compound	symmetry	case	method	remark	result
In0.9375Ga0.0625P/GaSb on GaSb(110)	-	-	ML-HSE06 + spin-orbit coupling	this method failed a lab check	hole barrier from the first layer into the second -0.8 eV
RaMo2O6	C2/m	(001) surface, from the bulk band edges	ML-HSE	-	ionization potential 2.7 eV
amorphous La58Al34Zr8 oxide	-	-	ML-r2SCAN+rVV10	a learned potential made the glass	Young's modulus 91 GPa
InPO₄	C2/m	V_{In}× center, In-rich conditions	ML-r²SCAN	-	formation energy 10.0 eV
Cr₆HfCa₁₀Sr₉N₂₆	P2	-	ML-r²SCAN	-	hole mass 5 m_e
ScNaTe₂	R3̄m	-	ML-r2SCAN, quasi-harmonic to first order	-	mean linear thermal expansion at 300 K by r2SCAN 19 10⁻⁶/K
VCs₂F₄	I4/mmm	v_{V}× center, V-rich conditions	ML-r2SCAN+U	-	formation energy 1.7 eV
WGa₄Zn₃SmC₃N₅(021) slab	P1̄	-	ML-RPBE	-	adsorption energy of C by RPBE 3.4 eV
Mg5B2Sb	I4/mcm	-	ML-r²SCAN	-	predicted band gap 0.0 eV
SiO₂/HfO₂ (amorphous, oxide dipole layer with Ba/Hg = 50/50)	-	-	ML-r²SCAN	a learned potential made the glass; this method failed a lab check; the HfO2 is largely crystalline	threshold shift -1.17 V
Sc₃B₄N(101̄4) slab	P6₃/mmc	-	ML-r²SCAN	-	surface energy 2.5 J/m2
CdK₂GeS₄	Pmn2₁	Mgᵢ center	an ML model of the study of a defect (r2SCAN, against HSE06's band edges)	further charges may be stable	defect's formation energy in mid-gap, under the growth that favours it 2.1 eV